Formula	Symmetry	System	Theory	Remark	Result
In2AlSb3	I-4m2	Mg substituting for Sb (MgSb)	ML-HSE	further charges may be stable	acceptor level (1-/0) above E_v 0.3 eV
β-(In0.25Ga0.75)2O3/β-(Al0.125Ga0.875)2O3 heterojunction, (−201) orientation, at the in-plane lattice constant of β-Ga2O3	-	-	an ML model of a dielectric-dependent hybrid + spin-orbit coupling	this method failed a lab check	barrier height for holes going from β-In0.5Ga1.5O3 to β-Al0.25Ga1.75O3 0.3 eV